Estimates, from a fitted model

For each compound: ML-estimated band gap [eV]; ML-estimated Debye temperature [K]; ML-estimated formation energy [eV per atom]; ML-estimated thermal conductivity [W m⁻¹ K⁻¹]; ML-estimated volume per atom [Å³]
ScAgSCl2: 2.67 226 -1.7 1.00 22.0
Be2GeSe4: 2.09 314 -0.68 5.4 20.6
Rb2MgGe: 0.66 156 -0.24 1.15 39.4
O4Pb2.18Sn0.82: 2.58 229 -1.4 1.66 16.59
CoAl2Se4 [I-4, tetragonal]: 2.38 264 -0.9 3.35 23.3
Ba3Fe2O6: 2.45 339 -2.5 2.78 16.55
VAg7S6 [Pc, monoclinic]: 1.00 171 -0.28 0.316 20.0
Bi4Ir2Se3S7: 0.63 193 -0.39 1.62 22.8
Cs12Ca2CdHg3P8: 1.23 139 -0.60 0.447 37.2
HSr2Nb3O10: 3.42 422 -2.9 1.42 13.04
RbLu7S11: 2.21 242 -2.2 2.14 24.8
LiAuTiSe4: 0.54 189 -0.8 0.71 21.7
Zn2CdSe3: 2.25 234 -0.8 3.35 24.4
BaZrGeO5: 4.88 406 -3.1 2.35 15.01
RhH5O4: 3.03 495 -1.0 5.1 7.47
Ca4NbFeO8: 2.22 531 -3.0 2.05 12.54
K0.5Na0.5TaO3: 3.76 517 -2.9 4.78 12.55
Zn(KO)2: 3.73 309 -1.6 2.47 17.80
Zn7Cu3O19: 1.99 429 -0.9 4.57 11.01
AlAgSeS [I212121, orthorhombic]: 2.87 236 -0.8 0.69 22.4
Zn2SbGaO6 [P21/c, monoclinic]: 3.71 499 -1.9 5.4 10.70
Sb3NbO7: 2.89 330 -1.9 1.34 14.79
Li2.94Na0.06Sb: 1.55 355 -0.70 2.87 18.81
Nd2Ag2GeSe6: 1.67 213 -1.2 0.56 24.6
Ho2Ag4Te4Se: 0.88 167 -0.8 0.423 26.9
Sb0.95Au0.05SBr: 2.04 162 -0.45 0.93 26.7
Ca3Gd2(PSe4)4: 2.05 204 -1.1 1.02 25.9
Mg0.16Cd0.84Se: 2.08 186 -0.8 2.80 27.6
LaTlTe2: 1.26 148 -1.3 0.93 36.6
AgS3SrY: 2.73 279 -1.9 1.35 22.8
Li4PbI6 [Pbam, orthorhombic]: 3.04 142 -1.1 0.386 31.7
KCr4.75Fe0.25S8: 0.98 344 -1.0 2.16 18.47